# Approximate values from a learned model for materials that may not exist

an ML model of a dielectric-dependent hybrid + SOC run on YInO₃/Ba₀.₅Sr₀.₅HfO₃ interface, coherently strained to (001)-oriented KNbO₃ (remark: this method failed a lab check) finished: valence band offset (first layer relative to the second layer) = 0.6 eV
an ML model of a dielectric-dependent hybrid + SOC run on β-In₀.₅Ga₁.₅O₃/β-Ga₂O₃ interface, coherently strained to (−201)-oriented β-Sc₂O₃ (remark: this method failed a lab check) finished: valence band offset (first layer relative to the second layer) = 0.3 eV